| crystal | symmetry | system | functional | remark | formation energy with Fermi level in mid gap [eV] |
|---|---|---|---|---|---|
| Ca2TiO4 | #62 | Nb(Ti) defect, optimal growth conditions for forming the defect | ML-r²SCAN with HSE06 band edges | further charges may be stable | -0.22 |